Cd14SiTe16 in I-42m was studied in ML-r²SCAN+rVV10, where its shear elastic modulus equals 13 GPa. an α-AlAsO4 (0001)/tetragonal ZrO2 (101) stack was studied in ML-r²SCAN+rVV10 with HSE06 band edges, where its valence band offset (AlAsO4 relative to ZrO2) equals -1.1 eV. Within ML-r2SCAN, Zn26.9Ca17.3Si3.8O51.9 glass (remark: a learned potential made the glass) is found to have an ε(0) of 12. Within ML-r2SCAN, a neutral selenium monovacancy in Ba4Al2Te2Se5 in P4/mbm (Se-rich regime) is found to have an energy of formation of 3.6 eV. Within ML-r2SCAN, bismuth iron oxide (BiFe2O4) in C2/c is found to have an enthalpy of formation of -1.4 eV atom⁻¹. Sc2Ga2Si4Ir2Rh in I4/mmm was studied in ML-r²SCAN, quasi-harmonic to first order, where its r2SCAN-calculated average linear thermal expansivity at T = 300 K equals 9 ppm/K. Within ML-r²SCAN+rVV10, Cu (001)/A-type sesquioxide-structured La2O3 (0001) (remark: this method failed a lab check) is found to have a W_sep of 1.0 J m-2. BaMoO4 in C2/m was studied in ML-r2SCAN, where its conduction-band effective mass equals 3 m_e. Within ML-r²SCAN with HSE06's shift, B–Zr–O–N glass (22.7 at.% B, 18.6 at.% Zr, 34.1 at.% O and 24.7 at.% N) (remark: a learned potential made the glass; this method failed a lab check) is found to have an estimated Eg (Tauc) of 3.6 eV. The (001) surface of Mn6FeRu5 in C2/m was studied in ML-r2SCAN, where its surface energy equals 2.4 J m-2. Within ML-r²SCAN+U and HSE06, gillespite II (BaFeSi4O10) is found to have an εs of 7. Within ML-r²SCAN+rVV10, La20.5Ti7.2Nb4.3Ge4O64 glass (remark: a learned potential made the glass) is found to have a formation energy of -3.4 eV atom⁻¹. BaSrZrO4 in I4mm was studied in ML-r2SCAN, where its enthalpy of formation equals -3.4 eV atom⁻¹. Interstitial chlorine in Sc2SiO5 in C2/c was studied in an ML model of the study of a defect (r²SCAN, against HSE06's band edges) (remark: further charges may be stable), where its mid-gap defect formation energy in the most favourable chemical-potential limit equals 3.4 eV. Y25.3Hf5.9Ta5.5O63.4 glass was studied in ML-r²SCAN+rVV10 (remark: a learned potential made the glass), where its density ρ equals 6.5 g/cm^3. Within ML-r²SCAN+rVV10, cesium yttrium copper iodide (CsYCuI6) in P1 is found to have an enthalpy of formation of -1.2 eV atom⁻¹.